Output of a DFT surrogate for possibly hypothetical materials.

Calculations on a hydrogen interstitial defect in lanthanum vanadium oxide LaV₃O₉ in P2₁/m (at the chemical potential limit most favorable to the defect) with ML-r2SCAN with HSE06 band edges (remark: further charges may be stable) yield a formation energy at the VBM for charge state 0 of 0.55 eV.

Calculations on nitrogen at the bismuth position in aluminum bismuth antimonide Al₂BiSb in I4̄2d (at the chemical potential limit most favorable to the defect) with ML-r2SCAN+rVV10 with HSE06 band edges (remark: further charges may be stable) yield a formation energy at the VBM for charge state 0 of 2.89 eV.

With ML-r2SCAN+rVV10 with HSE06 band edges, we obtain for niobium at the magnesium position in MgGa₂Se₄ (magnesium gallium selenide) in R3̄m (at the chemical potential limit most favorable to the defect) (remark: further charges may be stable) a formation energy at the VBM for charge state 0 of 0.87 eV.

With ML-r2SCAN with HSE06 band edges, we obtain for Cl on O's site in Sn2O(SO4) in P-421c (in the growth that favours it most) (remark: further charges may be stable) a formation energy at the VBM for charge state 0 of 1.75 eV.

Calculations on Cu on Ga's site in Ga2Se2S in I41md (in the growth that favours it most) with ML-r2SCAN+rVV10 with HSE06 band edges (remark: further charges may be stable) yield a formation energy at the VBM for charge state 0 of 1.18 eV.

Calculations on a fluorine monovacancy in Ba₂NF in Fd3̄m (at the chemical potential limit most favorable to the defect) with ML-r2SCAN with HSE06 band edges (remark: further charges may be stable) yield a formation energy at the VBM for charge state 0 of 0.29 eV.

Calculations on magnesium at the gallium position in GaAs (gallium(III) arsenide) in F4̄3m (at the chemical potential limit most favorable to the defect) with ML-r2SCAN with HSE06 band edges (remark: further charges may be stable) yield a formation energy at the VBM for charge state 0 of 1.01 eV.

Calculations on In on Au's site in Ag2InAuSe4 in I-4 (in the growth that favours it most) with ML-r2SCAN+rVV10 with HSE06 band edges (remark: further charges may be stable) yield a formation energy at the VBM for charge state 0 of 0.16 eV.

Calculations on P on S's site in Zn3SeS2 in Cc (in the growth that favours it most) with ML-r2SCAN with HSE06 band edges (remark: further charges may be stable) yield a formation energy at the VBM for charge state 0 of 1.35 eV.

With ML-r2SCAN with HSE06 band edges, we obtain for an indium monovacancy in barium lutetium indium oxide BaLu₂In₂O₇ in P4₂/mnm (at the chemical potential limit most favorable to the defect) (remark: further charges may be stable) a formation energy at the VBM for charge state 0 of 5.10 eV.

Calculations on a beryllium monovacancy in BeMgPo₂ in I4̄2d (at the chemical potential limit most favorable to the defect) with ML-r2SCAN+rVV10 with HSE06 band edges (remark: further charges may be stable) yield a formation energy at the VBM for charge state 0 of 1.48 eV.

With ML-r2SCAN+rVV10 with HSE06 band edges, we obtain for interstitial tellurium in magnesium cadmium telluride MgCd₄Te₅ in R3m (at the chemical potential limit most favorable to the defect) (remark: further charges may be stable) a formation energy at the VBM for charge state 0 of 1.64 eV.

With ML-r2SCAN with HSE06 band edges, we obtain for Li on Cd's site in Cd2SiGeP4 in I-4 (in the growth that favours it most) (remark: further charges may be stable) a formation energy at the VBM for charge state 0 of 1.18 eV.

With ML-r2SCAN+rVV10 with HSE06 band edges, we obtain for a rubidium antisite on the gallium site in rubidium gallium phosphide RbGaP₂ in P2₁ (at the chemical potential limit most favorable to the defect) (remark: further charges may be stable) a formation energy at the VBM for charge state 0 of 3.07 eV.

With ML-r2SCAN with HSE06 band edges, we obtain for cerium at the nickel position in NiV₂O₆ (nickel metavanadate) in Pbcn (at the chemical potential limit most favorable to the defect) (remark: further charges may be stable) a formation energy at the VBM for charge state 0 of 2.63 eV.

Calculations on interstitial F in Nd5Si2O8(SeO3)3F in P-1 (in the growth that favours it most) with ML-r2SCAN with HSE06 band edges (remark: further charges may be stable) yield a formation energy at the VBM for charge state 0 of 1.60 eV.

With ML-r2SCAN+rVV10 with HSE06 band edges, we obtain for Ga vacancy in Al3In4GaTe16Pb8 in P-1 (in the growth that favours it most) (remark: further charges may be stable) a formation energy at the VBM for charge state 0 of 1.22 eV.

With ML-r2SCAN with HSE06 band edges, we obtain for a sulfur monovacancy in gold zinc gallium sulfide AuZn₂GaS₄ in I4̄2m (at the chemical potential limit most favorable to the defect) (remark: further charges may be stable) a formation energy at the VBM for charge state 0 of 2.11 eV.

With ML-r2SCAN with HSE06 band edges, we obtain for a hydrogen interstitial defect in holmium thallium oxide HoTlO₂ in R3̄m (at the chemical potential limit most favorable to the defect) (remark: further charges may be stable) a formation energy at the VBM for charge state 0 of 2.01 eV.

Calculations on a fluorine monovacancy in LuSF in P2₁/m (at the chemical potential limit most favorable to the defect) with ML-r2SCAN with HSE06 band edges (remark: further charges may be stable) yield a formation energy at the VBM for charge state 0 of 0.95 eV.

Calculations on a hydrogen interstitial defect in tungsten ruthenium sulfide WRuS₄ in Cmm2 (at the chemical potential limit most favorable to the defect) with ML-r2SCAN+rVV10 with HSE06 band edges (remark: further charges may be stable) yield a formation energy at the VBM for charge state 0 of 2.12 eV.

Calculations on lithium at the zinc position in ZnF₂ (zinc difluoride) in Pnma (at the chemical potential limit most favorable to the defect) with ML-r2SCAN with HSE06 band edges (remark: further charges may be stable) yield a formation energy at the VBM for charge state 0 of 1.71 eV.

Calculations on N on S's site in CdInPS in R3m (in the growth that favours it most) with ML-r2SCAN+rVV10 with HSE06 band edges (remark: further charges may be stable) yield a formation energy at the VBM for charge state 0 of 3.07 eV.

With ML-r2SCAN with HSE06 band edges, we obtain for nitrogen at the oxygen position in LuVO₄ (lutetium orthovanadate) in I4₁/amd (at the chemical potential limit most favorable to the defect) (remark: further charges may be stable) a formation energy at the VBM for charge state 0 of 3.06 eV.

With ML-r2SCAN with HSE06 band edges, we obtain for interstitial sulfur in BaAl₂S₄ (barium thioaluminate) in Fd3̄m (at the chemical potential limit most favorable to the defect) (remark: further charges may be stable) a formation energy at the VBM for charge state 0 of 0.72 eV.

With ML-r2SCAN with HSE06 band edges, we obtain for mercury at the yttrium position in Ba₂YC₂O₆F₃ in Pbcn (at the chemical potential limit most favorable to the defect) (remark: further charges may be stable) a formation energy at the VBM for charge state 0 of 1.64 eV.

With ML-r2SCAN with HSE06 band edges, we obtain for fluorine at the sulfur position in silver yttrium indium sulfide AgY₂InS₅ in Cmc2₁ (at the chemical potential limit most favorable to the defect) (remark: further charges may be stable) a formation energy at the VBM for charge state 0 of 1.84 eV.

With ML-r2SCAN with HSE06 band edges, we obtain for platinum at the niobium position in KNb₃O₈ (potassium triniobate) in Cmcm (at the chemical potential limit most favorable to the defect) (remark: further charges may be stable) a formation energy at the VBM for charge state 0 of 1.55 eV.

Calculations on F on O's site in Li3SbO4 in I-43m (in the growth that favours it most) with ML-r2SCAN with HSE06 band edges (remark: further charges may be stable) yield a formation energy at the VBM for charge state 0 of 1.95 eV.

Calculations on a hydrogen interstitial defect in AlAs₃O₉ in C2/c (at the chemical potential limit most favorable to the defect) with ML-r2SCAN with HSE06 band edges (remark: further charges may be stable) yield a formation energy at the VBM for charge state 0 of 1.84 eV.

Calculations on an indium monovacancy in indium aluminum phosphide InAlP₂ in R3m (at the chemical potential limit most favorable to the defect) with ML-r2SCAN with HSE06 band edges (remark: further charges may be stable) yield a formation energy at the VBM for charge state 0 of 3.47 eV.